Surrogate-model predictions

ferroelectric orthorhombic hafnium oxide, (W_Hf + Sc_Hf) complex; surrogate HSE06 (remark: shallow levels aren't counted); (0/-) acceptor level below the conduction band 2.41 eV
α-alumina [R-3c], (Na_Al + Cd_Al) complex; ML-HSE06 (remark: shallow levels aren't counted); (2-/3-) triple acceptor level above the valence band 2.36 eV
4H-silicon carbide [P63mc], (O_i + Te_Si) complex; surrogate HSE06 (remark: shallow levels aren't counted); (0/2-) transition level above the valence band 3.03 eV
ZrO2 [P21/c], W migration by the interstitial mechanism, monoclinic, charge +1; ML-predicted r²SCAN; migration barrier 2.88 eV